crystal	space group	case	functional	remark	result
Sr2YBiO6	R-3	Zn on Bi's site	ML-HSE	further charges may be stable	transition level above valence band (0/-1) 1.2 eV
W host with Tl solute at T = 500 K	-	-	ML-r²SCAN	-	free energy of segregation to grain boundaries -1.9 eV
tetragonal Ta$_{2}$O$_{5}$	I4/mmm, no. 139	-	ML-r²SCAN	-	electronic permittivity by r2SCAN 4.6
Nd2CuSbS5	Pnma	-	ML-r²SCAN+rVV10	-	static permittivity 32
orthorhombic TiO$_{2}$	Pbcn, no. 60	O-site Cl (ClO)	ML-HSE	further charges may be stable	transition level above valence band (+1/0) 3.8 eV
monoclinic Co$_{3}$FeSiO$_{7}$C	P2$_{1}$/m, no. 11	-	ML-r²SCAN+U	-	mean electron mass 18 electron masses
tetragonal Sn$_{4}$Ba	I4/mmm, no. 139	-	ML-r²SCAN	-	plasma frequency 5.5 eV
monoclinic Eu$_{3}$Li$_{4}$Si$_{2}$N$_{6}$	C2/m, no. 12	-	ML-r²SCAN	-	static permittivity 18
orthorhombic BaSiN$_{2}$	Cmce, no. 64	-	ML-GGA-PBEsol	-	shear modulus 43 GPa
GaSb(001)–RuB$_{2}$ interface	-	-	ML-r²SCAN	-	interface energy 1.3 J/m²
Pt host with Li solute at T = 500 K	-	-	ML-r²SCAN	-	free energy of segregation to grain boundaries 0.0 eV
cubic MgSe	Fm-3m, no. 225	Mg self-interstitial (Mg$_{i}$)	ML-HSE	further charges may be stable	transition level above valence band (+1/0) 2.6 eV
P6/mmm HfB2(0001) on Fm-3m SrO(100)	-	-	ML-r²SCAN+rVV10 with HSE06 band edges	this method failed a lab check	electron barrier 0.9 eV
cubic LiTl(110)/tetragonal V$_{5}$Si$_{3}$(101)	-	-	ML-r²SCAN+rVV10	this method failed a lab check	work of separation 2.0 J/m²
Si(111)–RhSn$_{2}$ interface	-	-	ML-r²SCAN with HSE06 band edges	this method failed a lab check	electron barrier 0.7 eV
amorphous Si49Al29K22 oxide	-	-	ML-r²SCAN+rVV10	a learned potential made the glass	density 2.3 g/cm³